# ML estimates for possibly hypothetical materials

rhombohedral La8P4Te3 [R-3m] by ML-r²SCAN+rVV10 => formation energy -1.8 eV/atom
orthorhombic Cs2SbH [Cmcm] by ML-r²SCAN+rVV10 => formation energy -0.5 eV/atom